{"formula": "Si8C7", "sg": "C222, orthorhombic", "xc": "ML-r²SCAN", "ΔH_f [eV atom⁻¹]": -0.14}
{"formula": "(010) Mg2InCuSe2S2 surface", "sg": "P-1, triclinic", "case": "from the bulk band edges", "xc": "ML-HSE06", "ionization potential [eV]": 5.83}
{"formula": "crystalline WAlN2/amorphous ZrO2 gate stack", "xc": "ML-r²SCAN", "remark": "a learned potential made the glass", "unrelaxed W_ad [J m⁻²]": 3.04}
{"formula": "LaDyO3", "sg": "Pnma", "case": "(101) surface, from the bulk band edges", "xc": "ML-r²SCAN", "remark": "4f levels left out", "ionization potential [eV]": 4.67}
{"formula": "amorphous Si0.68Sc0.32O1.84", "xc": "an ML model of a learned potential", "density [g/cc]": 2.59}
{"formula": "Mg8Sc14Ni21PtAu4", "sg": "Pmmm, orthorhombic", "xc": "ML-r²SCAN", "plasma energy ħω_p [eV]": 3.67}
{"formula": "largely disordered Lu3Nb/amorphous ZrO2 gate stack, with 2 O/nm² at the interface", "xc": "ML-r²SCAN", "remark": "a learned potential made the glass", "unrelaxed W_ad [J m⁻²]": 5.17}
{"formula": "CsRb3Ca2PbBr10", "sg": "Cc, monoclinic", "xc": "ML-r2SCAN+rVV10", "ΔH_f [eV atom⁻¹]": -1.97}